ML-r²SCAN+rVV10 predicts that a-Se84Sb11Ag5 (remark: a learned potential made the glass) has a ΔE_form of 0.04 eV/atom.
ML-DFT (r2SCAN) gives Cu in dilute solid solution in Ti [P63/mmc] an E_sol relative to the pure solute element of 0.38 eV.